Rough figures, taken from calculations and perturbed at random.

Turning to N replacing Ge or Si at the interface between Si0.75Ge0.25 and the Si(110) substrate (incorporated dose: 1.19x10^14 at/cm2) (remark: another sort of site lies lower; the alloy is an ordered stand-in), the approximate DFT-r2SCAN segregation energy from bulk Si0.75Ge0.25 amounts to about 0.11 eV.
The relative energy E_rel at the silicon site in the 1st atomic plane of Si0.75Ge0.25 (main interface site taken as zero) obtained with approximate DFT-r2SCAN for Al replacing Ge or Si at the interface between Si0.75Ge0.25 and the Si(110) substrate (incorporated dose: 1.19x10^14 at/cm2) (remark: the alloy is an ordered stand-in) is -0.05 eV.
If approximate DFT-HSE06 is used for Co_i diffusion in tetragonal SrTiO3 (I4/mcm, tetragonal, tetragonal, q=+3, unpaired electrons: 2) (remark: If the spin changes on the way, to 4 unpaired electrons, the barrier in HSE06 could be as low as 1.76 eV), the resulting migration energy (E_m) for three-dimensional transport is about 2.18 eV.
Our approximate PBE0 estimate of the charge-state transition level (+1/0) referenced to the VBM for a defect pair of a vacancy on the Sn sublattice and a H interstitial in rutile SnO2 (P42/mnm, tetragonal) (remark: v_Sn–H_i(+1) can rearrange into a lower defect; the host may rearrange around v_Sn–H_i(+1); the host may rearrange around v_Sn–H_i(0); v_Sn–H_i can rearrange into a lower defect) is 1.57 eV.
At the approximate DFT-HSE06 level, the charge-state transition level (+1/-1) referenced to the VBM for a defect pair of a Ge dopant on a Si site and a Na interstitial in low quartz (SiO2) (remark: the host may rearrange around Ge_Si–Na_i(-1)) is 5.51 eV.
The unrelaxed work of separation for largely disordered Al3Cd on amorphous ZrO2 with 4.5 O/nm² between them (remark: a learned potential made the glass), according to approximate DFT-r2SCAN, is 2.98 J m-2.
For the gallium antimonide (100)–manganese arsenide interface (remark: this method failed a lab check: a barrier's change between two contacts on one III–V crystal; this method failed a lab check: a barrier's change between two nitrides or other such compounds on Si or Ge), the φ_Bp expected from approximate r2SCAN with HSE06 band edges is about 0.5 eV.
Checked the approximate DFT-r2SCAN migration energy (E_m) for three-dimensional transport for F migration by the vacancy mechanism in SiO2 (P3221, α-quartz, on O's site, paired with a vacancy of O, charge +1) (remark: r2SCAN's barrier changed by +0.31 eV from the smaller supercell to the larger, so it may not be converged in the cell's size; The r2SCAN search in 72 sites also met a path whose top is at only about 4.1 eV; At the highest saddle the closed shell isn't the lowest electronic state) and got 4.9 eV.
Within approximate DFT-r2SCAN, the upper limit of the migration energy within the (0 1 0) plane for Cr_i diffusion in monoclinic HfZrO4 (Pc, monoclinic, ordered ferroelectric, q=0, unpaired electrons: 2) (remark: If the spin changes on the way, to 4 unpaired electrons, the barrier in r2SCAN could be as low as 1.94 eV; If the spin changes on the way, to 4 unpaired electrons, the barrier in HSE06 could be as low as 1.79 eV) comes to 2.49 eV.
Q: What is the approximate DFT-HSE06 migration energy barrier along the [0 0 1] direction for interstitial vanadium diffusion in tetragonal GeO2 (P42/mnm, tetragonal, rutile, q=+3, unpaired electrons: 2)? A: about 0.78 eV.
This section concerns a defect pair of a Sn dopant on a Hf site and an Y dopant on a Hf site in baddeleyite-type HfO2, whose charge-state transition level (-1/-3) under the CBM in approximate DFT-HSE06 is about 0.65 eV.
The approximate DFT-r2SCAN data give the unrelaxed work of separation for a-Al2O3 with a crystalline Ta3TiN4 overlayer (remark: a learned potential made the glass) as about 1.10 J m-2.
For a bilayer with WSi2N4 on top of tin diselenide (remark: unreliable, as it has next to no gap; this method failed a lab check: barrier for holes), the E_v(SnSe2) - E_v(WSi2N4) expected from approximate r2SCAN+rVV10 with HSE06 band edges is -0.67 eV.
Estimated E_seg (bulk → site) for sample 1 of silicon contacted by amorphous Pt0.50Si0.50 with the Si atom at site 3 of plane 1 (adjacent to 1 Pt and 3 Si) replaced by C (approximate r2SCAN (VASP, relaxed)): 0.19 eV.
According to approximate r2SCAN+rVV10 with HSE06 band edges, the E_c(HfNBr) - E_c(MoS2) for a bilayer with hafnium nitride bromide on top of molybdenum disulfide equals 0.0 eV.
The charge-state transition level (+1/0) referenced to the VBM for a defect pair of a Hf dopant on an Y site and a Zr dopant on an Y site in cubic Y2O3 (Ia-3, cubic), according to approximate DFT-HSE06, is 5.14 eV.
